Rough figures, taken from calculations and perturbed at random

crystal & space group & system & functional & result \\
\hline
HfZrO$_4$ & Pc, no. 7 & Al$_\text{Zr}$-Ta$_\text{Hf}$ complex, an ordered alloy & approximate hybrid DFT (HSE06) & binding energy (positive if they attract) (Al_Zr(-1) + Ta_Hf(+1) → Al_Zr–Ta_Hf(0)) 0.33 eV \\
HfO$_2$ & Pca2$_1$, no. 29 & N$_\text{O}$-Sc$_\text{Hf}$ complex & approximate hybrid DFT (HSE06) & binding energy (positive if they attract) (N_O(-1) + Sc_Hf(-1) → N_O–Sc_Hf(-2)) -0.03 eV \\
4H-SiC & - & Al$_\text{Si}$-C$_\text{i}$ complex & approximate hybrid DFT (HSE06) & binding energy (positive if they attract) (Al_Si(-1) + C_i(+2) → Al_Si–C_i(+1)) 1.88 eV \\